ordered BaMgCdTe0.75Se2.25 (space group Cmcm) by ML-DFT-r2SCAN → static k value 15
NaCuMgTiO4 (space group P2_1/m) by ML-r2SCAN+U and HSE06 → static k value 20
ZrBi2P2SO11 (space group P1) by ML-r2SCAN+U and HSE06 → static k value 18
YBiO4 (space group P21/c) by ML-r2SCANh → static k value 19
Sr2Nd4ThCu2TeSe10 (space group P-1) by ML-DFT-r2SCAN → static k value 17
BaFe4O7 (space group Pmn2_1) by ML-DFT-r2SCAN → static k value 14
Sr6Zn3Se2S4O3 (space group P-1) by ML-r2SCAN and r2SCAN+rVV10 → static k value 12
Mg2Ge3O8 (space group P4_332) by ML-r2SCAN0 → static k value 8
ZnP4O10 (space group Amm2) by ML-r2SCAN+U and HSE06 → static k value 5.4
LaNdZr2Cd2Ga2O12 (space group P4_2mc) by ML-DFT-r2SCAN → static k value 33
Li2PdN2 (space group P-3m1) by ML-DFT-HSE06 → static k value 19
KCeAuSe3 (space group C2/m) by ML-r2SCAN and r2SCAN+rVV10 → static k value 16
CsSrSiS3(SH) (space group P2_1) by ML-r2SCANh → static k value 8
La2GdHfO5N (space group Cmc21) by ML-DFT-r2SCAN → static k value 21
CaCuScSeS2 (space group Cmcm) by ML-DFT-r2SCAN → static k value 20
orthorhombic bismuth chromite by ML-r2SCAN+U, with HSE06's ε∞ → static k value 72
BaAlAsO5 (space group P3_121) by ML-DFT-HSE06 → static k value 9
ordered Cd0.2Zn0.8Te (space group I-4m2) by ML-DFT-r2SCAN → static k value 11
Gd4Al2O9 (space group P2_1/c) by ML-PBE0 → static k value 14
Cs3AsTeSe2 (space group Cm) by ML-r2SCAN and r2SCAN+rVV10 → static k value 7
Ag4TiO4 (space group P4_2mc) by ML-DFT-r2SCAN → static k value 11
Ag2CoZr2F14 (space group C2/m) by ML-r2SCAN and HSE06 → static k value 8
Rb2Ca2TbDySe6 (space group P2_1/m) by ML-r2SCANh → static k value 11
TiS2 (space group P-3m1) by ML-r2SCAN and r2SCAN+rVV10 → static k value 113